Predictions of a model fitted to DFT for materials that may not exist (not simulated directly)

ML-r2SCAN+rVV10 with HSE06 band edges run on Al2InAs3 in Cc, no. 9, H at an interstitial site (H_{i}), at the allowed chemical potentials that minimize its formation energy (remark: further charges may be stable) finished: formation energy with Fermi level at valence band top (charge -1) = 2.94 eV